None of the values below was calculated or measured; each is a machine-learned estimate of what the named method would yield. Some random noise has been added.

The short answer is that the surrogate r2SCAN relaxed work of adhesion for Ta2Si(101) covered first with 2.0e14 carbon atoms per square centimetre and then with Sb(0001) (remark: not checked against measurements) is about 1.20 J/m^2.
The surrogate HSE06 result for the binding energy (positive if they attract) (between neutral defects) of a titanium interstitial neighboring a copper interstitial in monoclinic HfO$_{2}$ (P2$_{1}$/c) is about 0.2 eV.
Note that the surrogate HSE06 Eb for neutral defects (positive if bound) for a F–vacancy defect pair (Fᵢ–V(Ga)) in CuAu-I ordered In₀.₅Ga₀.₅As (P4̄m2, an ordered alloy) is 1.7 eV.
Q: What is the surrogate r2SCAN relaxed work of separation for TiN(001)/ε-TaN-structured TaN(11-20) with 5.1 hydrogen atoms per square nanometre between film and substrate (remark: not checked against measurements)? A: 0.2 J/m^2.
The film-substrate work of separation (including relaxation, with the impurity remaining on the surface where it is more stable) obtained with surrogate r2SCAN for Ru(0001) in contact with YF3(001) across an interface containing 1.0e15 atoms/cm² of fluorine (remark: not checked against measurements) is 0.6 J/m^2.
With the surrogate HSE06 functional, the pair binding energy (neutral defects, > 0 is attractive) for the Pt_Zn-Zr_Zn associate in zinc-blende ZnS works out to 2.50 eV.
Here the relaxed interfacial work of separation for the Pt(001)/β-silicon nitride-structured Si3N4(0001) junction incorporating a sheet density of 1.1e15 carbon atoms per cm² (remark: not checked against measurements) is given by surrogate r2SCAN as about 2.7 J/m^2.
The short answer is that the surrogate HSE06 total binding energy (fully separated minus clustered, neutral charge states throughout) for the BSV cluster in diamond-cubic germanium is 2.3 eV.
Q: What is the surrogate HSE06 interstitial detachment energy (cost of moving the added interstitial far from the cluster, all species neutral) for the defect in diamond cubic Si (Fd-3m) made by adding the Ag_i defect to a vacancy with one C on neighbouring lattice sites? A: 4.98 eV.
Surrogate r2SCAN relaxed work of separation for the Pt(111)/B-ended ReB2(0001) interface with fluorine at a dose of 7.9e14 cm^-2 (remark: not checked against measurements): 0.5 J/m^2.
Density functional theory with surrogate HSE06 puts the binding energy (positive if they attract) (between neutral defects) for a nearest-neighbor V_Ga–As_Ga pair in GaSb at 1.4 eV.
